Rough figures, taken from calculations and perturbed at random.

For the ε(−/0) − E_v of F on O's site next to a vacancy of O in θ-Al2O3 (C2/m), approximate PBE0 yields about 5.9 eV.
When the Al0.5625Ga0.4375As0.6875P0.3125–AlAs0.75P0.25 heterointerface grown on GaAs0.375P0.625(001) is treated with approximate HSE06 with spin–orbit coupling, the CBO (second layer − the first layer) is -0.26 eV.
According to approximate HSE06 with spin–orbit coupling, the impurity segregation energy from the bulk for sample 1 of Si0.5Ge0.5 contacted by amorphous Ti0.33(Si,Ge)0.67 with the Si atom at site 2 of plane 3 (adjacent to 2 Ge and 2 Si) replaced by B equals 0.00 eV.
For the barrier height Φ_Bn of LaPd3 on Ge(110) (remark: this method failed its lab check), approximate r2SCAN with HSE06 band edges yields 0.59 eV.
Approximate dielectric-dependent hybrid with spin–orbit coupling puts the CBO (second layer − the first layer) for the β-Al0.5Ga1.5O3–β-AlIn0.25Ga0.75O3 heterointerface grown on β-Ga2O3(001) at about 0.0 eV.
Result for interstitial F at the GaAs/Ge(001) interface (1.55×10¹⁴ per cm²), approximate DFT-HSE06 level, bulk-to-interface segregation energy ΔE_seg (GaAs bulk reference): -0.24 eV.
The approximate DFT-r2SCAN shift in band alignment of In0.25Ga0.75As with respect to GaAs for Bi in place of As at the interface of In0.25Ga0.75As on GaAs(001) (1.56×10¹⁴ per cm²) is about 0.0 eV.
At the approximate DFT-r2SCAN level, the vacancy–solute binding energy (positive values indicate attraction) for diffusion of niobium-site germanium via niobium vacancies in Nb is about 0.53 eV.
With exchange and correlation described by approximate DFT-r2SCAN, the ε(+/3+) − E_v for a complex of an oxygen-site vacancy and substitutional titanium on the indium site in bixbyite In2O3 is about 1.94 eV.
Approximate DFT-r2SCAN | Zn migration by the vacancy mechanism in BAs (F-43m, zinc-blende, on B's site, paired with a vacancy of B, charge -4) (remark: The guest and the vacancy have formal charges of one sign, so they may repel, and be kept together only by the definition; In r2SCAN a form with the empty site further from the guest, or the host further rearranged, lies up to 0.2 eV below the lowest compact form; The r2SCAN search in 216 sites also met a path whose top is at only about 3.1 eV) | maximum saddle-point energy of jumps in which the solute moves | about 1.45 eV
Going by approximate DFT-HSE06, the binding energy of the complex (positive means attraction) for neutral defects for a complex of the hydrogen interstitial and substitutional cadmium on the gallium site in GaN should be 4.01 eV.
Property: CBO (top layer − the bottom layer); system: a MgCl2/InOCl van der Waals heterostructure; approximate r2SCAN+rVV10 with HSE06 band edges value: about 2.7 eV.
The approximate DFT-HSE06 value of the metastable ε(0/+) − E_v for a complex of the hydrogen interstitial and substitutional gallium on the aluminum site in AlN is about 3.7 eV.
Applied to Sr-terminated orthorhombic perovskite-type SrHfO3 (101) covered by CoAl (110) (remark: this method failed a lab check: a work of adhesion's change between two substrates), approximate r2SCAN+rVV10 gives the work of interfacial separation per unit area as about 1.69 J m⁻².
If approximate DFT-HSE06 is used for Cl on S's site next to Ta on Mo's site in 2H-MoS2 (P63/mmc), the resulting binding energy of the complex (positive means attraction) for Cl_S[+] + Ta_Mo[−] ⇌ (Cl_S–Ta_Mo)[0] is about 0.77 eV.
According to approximate DFT-HSE06, the binding energy of the complex (positive means attraction) for Al_Ge[−] + Y_Ge[0] ⇌ (Al_Ge–Y_Ge)[−] for a complex of substitutional yttrium on the germanium site and substitutional aluminum on the germanium site in α-quartz GeO2 (P3121) (remark: Al_Ge–Y_Ge can rearrange into a lower defect; Y_Ge can rearrange into a lower defect) equals about 0.35 eV.
In this work, the ε(0/+) − E_v for a complex of substitutional strontium on the lanthanum site and substitutional hafnium on the lanthanum site in hexagonal La2O3 at the approximate DFT-HSE06 level is about 1.1 eV.
